Machine-learning estimates, not calculations

At the ML-r2SCAN+rVV10 level, cubic Co2MnSi(110)/fcc Ac(100) shows a work of separation of 2.57 J/m².

According to ML-r2SCAN+rVV10, orthorhombic ZrPtGe(001)/α-BaCu2S2(101) (remark: this method failed a lab check: work of separation) has a work of separation of 2.07 J/m².

At the ML-r2SCAN+rVV10 level, Fd-3m ScNi2(100) on Fm-3m Au(111) shows a work of separation of 3.31 J/m².

At the ML-r2SCAN+rVV10 level, rock-salt TbN(100)/monoclinic AlNbO4(110) shows a work of separation of 1.53 J/m².

According to ML-r2SCAN+rVV10, P6/mmm BaAg5(0001) on P21/c MoO2(10-1) has a work of separation of 1.44 J/m².

According to ML-r2SCAN+rVV10, R-3c Zr3O(0001) on R-3c CaCO3(10-14) (remark: this method failed a lab check: work of separation) has a work of separation of 1.09 J/m².

At the ML-r2SCAN+rVV10 level, rhombohedral Ni3S2(10-11)/cubic GaAs(110) (remark: this method failed a lab check: work of separation) shows a work of separation of 0.65 J/m².

According to ML-r2SCAN+rVV10, CrB-type NiB(010)/cubic SiC2N4(100) (remark: this method failed a lab check: work of separation) has a work of separation of 0.82 J/m².